{"compound": "Cu2ScGaS4", "space_group": "I-4", "system": "neutral sulfur vacancy (V_S), in the sulfur-rich limit", "method": "ML-r2SCAN+rVV10", "formation energy E_f [eV]": 3.3}
{"compound": "InGaN (In content 18.75%)/AlGaN (Al content 18.75%) (substrate: GaN(10−10))", "method": "ML-HSE06 + SOC", "remark": "this method failed a lab check", "CBO (Al0.1875Ga0.8125N − In0.1875Ga0.8125N) [eV]": 0.7}
{"compound": "a-(Al2O3)0.367(ZrO2)0.561(La2O3)0.072", "method": "ML-r2SCAN with HSE06's shift", "remark": "a learned potential made the glass; this method failed a lab check", "estimated Tauc gap energy ET [eV]": 5.5}
{"compound": "LaFeO3(110)/YIr2(111) junction", "method": "ML-r2SCAN+rVV10", "remark": "this method failed a lab check", "work of separation [J m⁻²]": 3.2}
{"compound": "(210) Mg4MnTe4S surface", "space_group": "I-4", "system": "from the bulk band edges", "method": "ML-HSE06", "VBM depth below vacuum [eV]": 6.4}
{"compound": "Cu2O(NO3)F", "space_group": "Fdd2", "method": "ML-r2SCAN+rVV10", "ΔHf [eV/atom]": -0.7}
{"compound": "amorphous Hf78Y17Ti5 oxide", "method": "ML-r2SCAN+rVV10", "remark": "a learned potential made the glass", "E [GPa]": 142}
{"compound": "Ba3TiS5", "space_group": "I4/mcm", "system": "Al on Ti's site, in the growth that favours it most", "method": "ML-r2SCAN+rVV10 with HSE06 band edges", "remark": "further charges may be stable", "E_form (EF at midgap) [eV]": -0.4}
{"compound": "BaScTeO6", "space_group": "P312", "method": "ML-r2SCAN+U", "remark": "without LO-TO splitting", "highest-frequency Γ mode without LO–TO splitting [cm⁻¹]": 666}
{"compound": "LiCdZnInTe4", "space_group": "I-4", "system": "neutral cadmium vacancy (V_Cd), in the cadmium-rich limit", "method": "ML-r2SCAN", "formation energy E_f [eV]": 2.8}
{"compound": "a-Zr0.9Ti0.1O2/AlGaAs2", "method": "ML-r2SCAN with hybrid band edges", "remark": "a learned potential made the glass; this method failed a lab check", "electron tunneling barrier [eV]": 0.6}
{"compound": "film of Cu(111) on SiO2(101) (α-cristobalite type)", "method": "ML-r2SCAN+rVV10 with HSE06 band edges", "n-type barrier height [eV]": 3.9}
{"compound": "Zr3Ru on amorphous SiO2", "method": "ML-r2SCAN", "remark": "a learned potential made the glass", "work per unit area to separate the interface without relaxation [J m⁻²]": 2.8}
{"compound": "SrGa3(SbO3)4", "space_group": "R32", "method": "ML-HSE06", "estimated bandgap [eV]": 0.0}
{"compound": "amorphous Si83Sc17 oxide", "method": "ML-HSE06", "remark": "a learned potential made the glass", "estimated band gap including tail states [eV]": 5.8}
{"compound": "ZrV2O7", "space_group": "Pnnm", "method": "ML-r2SCAN", "me* [m_e]": 1.2}
{"compound": "In0.5Ga0.5As0.5P0.5/In0.0625Al0.9375As0.375P0.625 (substrate: AlP(001))", "method": "ML-HSE06 + SOC", "remark": "this method failed a lab check", "VBO (In0.5Ga0.5As0.5P0.5 − In0.0625Al0.9375As0.375P0.625) [eV]": 0.8}
{"compound": "amorphous Ge45As20Se35", "method": "ML-HSE06", "remark": "a learned potential made the glass", "estimated band gap (tail states excluded) [eV]": 1.6}
{"compound": "La0.5Bi0.5InO3/Sr0.5Pb0.5SnO3 (substrate: LaYO3(001))", "method": "an ML model of a dielectric-dependent hybrid + SOC", "remark": "this method failed a lab check", "VBO (La0.5Bi0.5InO3 − Sr0.5Pb0.5SnO3) [eV]": 0.3}
{"compound": "NaHoW2O8", "space_group": "P2/c", "method": "ML-r2SCAN", "modulus of elasticity in shear [GPa]": 38}
{"compound": "ordered In1.5Ga0.5O3", "space_group": "R-3", "system": "pair of In_Ga and Ga_In antisite defects, charge: 0", "method": "ML-r2SCAN", "formation energy of a close antisite pair [eV]": 0.1}
{"compound": "HfGeTe4", "space_group": "Cmc21", "method": "ML-r2SCAN", "me* [m_e]": 0.4}
{"compound": "YSnNi4", "space_group": "P4/mmm", "method": "ML-r2SCAN", "incompressibility [GPa]": 135}
{"compound": "a-Hf0.7P0.3O2.15/4H-SiC", "method": "ML-r2SCAN with hybrid band edges", "remark": "a learned potential made the glass; this method failed a lab check", "electron tunneling barrier [eV]": 1.8}
{"compound": "(101) Ni6GeAs surface", "space_group": "P4/mmm", "method": "ML-r2SCAN", "E_vac − EF [eV]": 4.6}
{"compound": "face-centered cubic Rh", "system": "platinum dissolved at low concentration", "method": "ML-r2SCAN", "solution energy relative to the elemental solute [eV]": -0.1}
{"compound": "amorphous Zn38Ge26In22Ga14 oxide", "method": "ML-r2SCAN", "remark": "a learned potential made the glass", "static dielectric constant ε0": 12}
{"compound": "HfSi(110)/KSmS2(10-14) interface", "method": "ML-r2SCAN+rVV10 with HSE06 band edges", "remark": "this method failed a lab check; 4f levels left out", "n-type barrier height [eV]": 0.7}
{"compound": "ordered Hf0.5Ti0.5S2", "space_group": "Pca21", "system": "manganese substitutional on titanium (Mn_Ti)", "method": "ML-r2SCAN with HSE06 band edges", "remark": "further charges may be stable", "transition level ε(0/−) measured from the VBM [eV]": 0.7}
{"compound": "BaSn2(OH)6", "space_group": "R-3", "system": "Ge on Sn's site, in the growth that favours it most", "method": "ML-r2SCAN with HSE06 band edges", "remark": "further charges may be stable", "E_form (EF at midgap) [eV]": 0.7}
{"compound": "BaCr2O6", "space_group": "Cmcm", "method": "ML-r2SCAN+U", "modulus of elasticity in shear [GPa]": 25}
{"compound": "Fe3C(110)/Si(110) junction", "method": "ML-r2SCAN+rVV10", "remark": "this method failed a lab check", "work of separation [J m⁻²]": 3.3}